tetragonal La2Ni2Rh4C in I4/mmm / ML-r2SCAN meta-GGA / σ_abs/V for a small spherical nanoparticle in water at λ = 400–700 nm 13.0 μm²/μm³
tetragonal Ca2Ni4SbNb3 in P-4m2 / ML-r2SCAN meta-GGA / σ_abs/V for a small spherical nanoparticle in water at λ = 400–700 nm 13.0 μm²/μm³